Surrogate-model predictions

Task: estimate the surrogate HSE06 result for a titanium-for-gallium substitution adjacent to an arsenic-for-nitrogen substitution in wurtzite GaN in P6<sub>3</sub>mc, hexagonal.
Answer: pairing energy (isolated defects minus complex) for neutral pair from neutral constituents 0.29 eV

Q: What does surrogate HSE06 give for the manganese interstitial adjacent to the hydrogen interstitial in 3C-SiC in F-43m, cubic?
A: The pairing energy (isolated defects minus complex) for neutral pair from neutral constituents is 2.08 eV.

Task: estimate the estimated HSE06 result for the fluorine interstitial adjacent to an arsenic-for-oxygen substitution in monoclinic HfO<sub>2</sub>.
Answer: pairing energy (isolated defects minus complex) for (As<sub>O</sub>-F<sub>i</sub>)<sup>+2</sup> from As<sub>O</sub><sup>+3</sup> + F<sub>i</sub><sup>-1</sup> 2.28 eV